Machine-learning estimates, not calculations

ML-HSE06 run on monoclinic HfO2 [P21/c], Be on Hf's site next to N on O's site finished: pair binding energy (> 0 is attractive) for (Be_Hf–N_O)²⁺ formed from Be_Hf⁰ + N_O²⁺ = 4.38 eV